Surrogate-model predictions

{"compound": "w-AlN", "system": "(Zr_Al + Mn_Al) complex", "method": "ML-HSE06", "binding energy (positive if they attract) (Mn_Al(+2) + Zr_Al(+1) → Mn_Al–Zr_Al(+3)) [eV]": -1.02}
{"compound": "β-Si₃N₄", "space_group": "P6₃/m", "system": "migration of the Zn interstitial, 2+ charge state", "method": "ML-r2SCAN", "migration barrier [eV]": 0.04}
{"compound": "4H-SiC", "space_group": "P6₃mc", "system": "diffusion of Si-site Bi via Si vacancies, 1- charge state", "method": "ML-estimated r2SCAN", "migration barrier [eV]": 4.14}
{"compound": "monoclinic Ga₂O₃", "system": "(Si_O + In_Ga) complex", "method": "ML-estimated HSE06", "binding energy (positive if they attract) (In_Ga(0) + Si_O(+2) → In_Ga–Si_O(+2)) [eV]": 0.13}
{"compound": "wurtzite GaN", "space_group": "P6₃mc", "system": "(Cᵢ + C_Ga) complex", "method": "estimated HSE06", "remark": "shallow levels aren't counted", "transition level below conduction band (+1/0) [eV]": 0.67}
{"compound": "zinc-blende GaP", "system": "(Beᵢ + Mo_Ga) complex", "method": "ML-predicted HSE06", "binding energy (positive if they attract) (Mo_Ga(+1) + Be_i(+2) → Mo_Ga–Be_i(+3)) [eV]": -0.5}
{"compound": "CuAu-I ordered InGaAs2", "space_group": "P-4m2", "system": "vacancy of As next to a vacancy of Ga, an ordered alloy", "method": "ML-predicted HSE06", "binding energy (positive if they attract) (v_As(+1) + v_Ga(-3) → v_As–v_Ga(-2)) [eV]": 1.64}
{"compound": "diamond cubic Si", "space_group": "Fd-3m", "system": "As on Si's site next to F on Si's site", "method": "ML-estimated HSE06", "remark": "shallow levels aren't counted", "transition level above valence band (0/-1) [eV]": 1.05}
{"compound": "Ge-I", "system": "(K_Ge + As_Ge) complex", "method": "ML-HSE06", "remark": "shallow levels aren't counted", "transition level below conduction band (0/-1) [eV]": 0.3}
{"compound": "rutile SnO₂", "space_group": "P4₂/mnm", "system": "diffusion of Sn-site C via Sn vacancies, 4- charge state", "method": "estimated r2SCAN", "migration barrier [eV]": 2.46}
{"compound": "monoclinic HfO₂", "system": "(Crᵢ + Mn_Hf) complex", "method": "ML-estimated HSE06", "remark": "shallow levels aren't counted", "transition level above valence band (+3/+2) [eV]": 1.16}
{"compound": "alpha-Al2O3", "space_group": "R-3c", "system": "Te on O's site next to a vacancy of O", "method": "surrogate HSE06", "binding energy (positive if they attract) (Te_O(0) + v_O(0) → Te_O–v_O(0)) [eV]": 1.11}
{"compound": "fcc Ag", "space_group": "Fm-3m", "system": "diffusion of Ag-site vanadium via Ag vacancies", "method": "estimated r2SCAN", "migration barrier [eV]": 0.56}
{"compound": "BN", "space_group": "F-43m", "system": "C on B's site next to Si on B's site", "method": "ML-HSE06", "remark": "shallow levels aren't counted", "transition level above valence band (+2/0) [eV]": 4.04}
{"compound": "bixbyite In₂O₃", "space_group": "Ia-3", "system": "migration of the He interstitial, 2+ charge state", "method": "ML-r2SCAN", "migration barrier [eV]": 1.16}
{"compound": "molybdenite (MoS₂)", "space_group": "P6₃/mmc", "system": "(Ni_Mo + Be_Mo) complex", "method": "ML-HSE06", "remark": "shallow levels aren't counted", "transition level above valence band (-1/-2) [eV]": 0.65}
{"compound": "tetragonal SrTiO3", "space_group": "I4/mcm", "system": "Lu on Ti's site next to Zr on Ti's site", "method": "ML-estimated HSE06", "binding energy (positive if they attract) (Lu_Ti(-1) + Zr_Ti(0) → Lu_Ti–Zr_Ti(-1)) [eV]": -0.19}
{"compound": "zinc-blende InP", "system": "(Feᵢ + Y_In) complex", "method": "estimated HSE06", "remark": "shallow levels aren't counted", "transition level above valence band (+1/0) [eV]": 1}
{"compound": "wurtzite ZnO", "space_group": "P6₃mc", "system": "complex formed by vanadium at an interstitial site and Zn-site Ca", "method": "ML-predicted HSE06", "binding energy (positive if they attract) (Ca_Zn(0) + vanadium_i(+1) → Ca_Zn–vanadium_i(+1)) [eV]": 0.13}
{"compound": "hexagonal La₂O₃", "space_group": "P-3m1", "system": "(Coᵢ + C_La) complex", "method": "surrogate HSE06", "remark": "shallow levels aren't counted", "transition level above valence band (-5/-6) [eV]": 5.13}
{"compound": "alpha-quartz SiO₂", "space_group": "P3₂21", "system": "(Cuᵢ + P_Si) complex", "method": "ML-estimated HSE06", "remark": "shallow levels aren't counted", "transition level above valence band (+3/+2) [eV]": 0.64}
{"compound": "fluorite-type CaF₂", "space_group": "Fm-3m", "system": "migration of the vanadium interstitial, 1+ charge state", "method": "estimated HSE06", "migration barrier [eV]": 1.61}
{"compound": "wurtzite BeO", "system": "(Hf_Be + Ca_Be) complex", "method": "ML-predicted HSE06", "remark": "shallow levels aren't counted", "transition level above valence band (+2/+1) [eV]": 6.43}
{"compound": "sinoite (Si₂N₂O)", "system": "(Cuᵢ + N_O) complex", "method": "estimated HSE06", "binding energy (positive if they attract) (Fermi level at the valence band's top) [eV]": 0.31}
{"compound": "C", "space_group": "Fd-3m", "system": "(O_C + N_C) complex", "method": "ML-predicted HSE06", "binding energy (positive if they attract) (Fermi level at the conduction band's bottom) [eV]": 3.59}
{"compound": "monoclinic ZrO2", "space_group": "P21/c", "system": "As on Zr's site next to C on O's site", "method": "ML-predicted HSE06", "binding energy (positive if they attract) (As_Zr(+1) + C_O(+6) → As_Zr–C_O(+7)) [eV]": -0.27}
{"compound": "zinc-blende GaAs", "system": "(Ca_Ga + Be_Ga) complex", "method": "ML-HSE06", "remark": "shallow levels aren't counted", "transition level above valence band (-1/-2) [eV]": 0.27}
{"compound": "ordered Hf₀.₅Zr₀.₅O₂", "space_group": "Pc", "system": "(Ba_Hf + As_O) complex, an ordered alloy", "method": "surrogate HSE06", "binding energy (positive if they attract) (Fermi level at the host's own trapped hole's level) [eV]": 1.29}
{"compound": "zircon-type HfSiO₄", "space_group": "I4₁/amd", "system": "migration of the Mo interstitial, 4+ charge state", "method": "surrogate r2SCAN", "migration barrier [eV]": 1.17}
{"compound": "fcc Al", "space_group": "Fm-3m", "system": "diffusion of Al-site Fe via Al vacancies", "method": "estimated r2SCAN", "migration barrier [eV]": 1.04}
{"compound": "zinc-blende AlAs", "space_group": "F-43m", "system": "diffusion of As-site N via As vacancies, 1- charge state", "method": "ML-predicted r2SCAN", "migration barrier [eV]": 2.57}
{"compound": "CdTe", "space_group": "F-43m", "system": "In migration by the interstitial mechanism, zinc-blende, charge +3", "method": "estimated r2SCAN", "migration barrier [eV]": 1.05}